Estimated by a model fitted to DFT

Si, substitutional B impurity complexed with the vanadium interstitial
functional: estimated HSE06
binding energy for (B_Si-vanadium_i)[+] formed from B_Si[-] + vanadium_i[2+] (isolated defects minus complex): 0.96 eV